# Surrogate-model predictions for known or invented materials (not first-principles results)

crystal, space group, theory, static dielectric constant κ
monoclinic Mg3Sc2Zn2MoO11, P21/c, ML-r²SCAN0, 23
Mg(FeO)2(NbO4)2, I-4, ML-r²SCAN+U and HSE06, 33
BaIn2P2, P63/mmc, ML-r²SCAN and r²SCAN+rVV10, 17
orthorhombic manganese gold sulfide Mn2AuS3, Ibam, ML-DFT-r2SCAN, 9
monoclinic Tl4V3Cr2As3S14, Cm, ML-DFT-r2SCAN, 19
tetragonal magnesium platinum molybdenum oxide MgPtMoO6, I41/amd, ML-DFT-HSE06, 14
BaLaAgTeSe2, Cmcm, ML-r²SCAN and r²SCAN+rVV10, 14
Na3Co(CN)6, P21/c, ML-DFT-r2SCAN, 4.6
triclinic CsSmTaAg3S7, P-1, ML-DFT-r2SCAN, 10
Ba8Sr4Te9O3, Cmmm, ML-r²SCAN and r²SCAN+rVV10, 14
triclinic La2LuAlSi2O10, P-1, ML-DFT-r2SCAN, 14
Na3Al2ZnB4NO10, P21/m, "ML-r²SCAN, with HSE06's ε∞", 6.1
orthorhombic AgSnSbS4, Imma, ML-r²SCAN and r²SCAN+rVV10, 24
Be2Zn2TeSe3, P1, ML-r²SCANh, 9
rhombohedral mercury strontium oxide HgSrO3, R-3, ML-r²SCANh, 12
tetragonal Y2Ti2O5Se2, I4/mmm, ML-r²SCAN0, 31